Estimated by a model fitted to DFT

Formula & Space group & Case & Method & Remark & Result \\
\hline
hexagonal La2O3 & P-3m1 & Cr_i-O_i complex & surrogate HSE06 & shallow levels aren't counted & energy of the +1/0 transition above the valence band top 2.31 eV \\
HfSiO4 & I41/amd & substitutional boron on the silicon sublattice paired with a Zn_Hf substitution & ML-predicted HSE06 & shallow levels aren't counted & ε(+1/0) above the valence band maximum 0.53 eV \\
bixbyite In2O3 & - & nearest-neighbor pair of a Ni atom at an interstitial site and a Br atom occupying an O site & estimated HSE06 & shallow levels aren't counted & transition level above valence band (+3/+2) 1.74 eV \\
α-SnO & - & single Zn atom replacing Sn as a nearest neighbour of a single Y atom replacing Sn & ML-predicted HSE06 & shallow levels aren't counted & 0/-1 level relative to the VBM 0.26 eV \\